# Neural-network predictions for possibly hypothetical materials (not first-principles results)

Within ML-r²SCAN shifted to the HSE06 gap, YAu$_3$(BO$_3$)$_4$ (R3c, rhombohedral) is found to have a double refraction at long wavelengths of 0.210.
ordered K0.25Rb0.75CrF3 (#12) was studied in ML-r²SCAN+U shifted to the HSE06 gap, where its double refraction at long wavelengths equals 0.032.
Y$_2$MnPdO$_6$ (P2$_1$/c, monoclinic) was studied in ML-r²SCAN+U shifted to the HSE06 gap, where its double refraction at long wavelengths equals 0.147.
Within ML-r²SCAN+rVV10 shifted to the HSE06 gap, CuH32RuC28S4N12 (Pc) is found to have a double refraction at long wavelengths of 0.137.
Rb2BeO2 (Ibam) was studied in ML-r²SCAN+rVV10 shifted to the HSE06 gap, where its double refraction at long wavelengths equals 0.035.
Rb$_2$Ga$_2$Ge$_2$Bi$_2$O$_{11}$ (P$\bar{3}$m1, trigonal) was studied in ML-r²SCAN shifted to the HSE06 gap, where its double refraction at long wavelengths equals 0.043.
Ni$_3$GeO$_8$ (R$\bar{3}$m, rhombohedral) was studied in ML-r²SCAN shifted to the HSE06 gap, where its double refraction at long wavelengths equals 0.40.
Within ML-r²SCAN+U+rVV10 shifted to the HSE06 gap, SnRuPbBr6F6 (C2/c) is found to have a double refraction at long wavelengths of 0.28.
Li4SiO4 (P-1) was studied in ML-r²SCAN shifted to the HSE06 gap, where its double refraction at long wavelengths equals 0.0093.
Sb(CH3)(N3)2 (P-1) was studied in ML-r²SCAN+rVV10 shifted to the HSE06 gap, where its double refraction at long wavelengths equals 0.42.
Within ML-r²SCAN shifted to the HSE06 gap, KMgAlH6 (P312) is found to have a double refraction at long wavelengths of 0.034.
NaScF4 (I41/a) was studied in ML-r²SCAN shifted to the HSE06 gap, where its double refraction at long wavelengths equals 0.0165.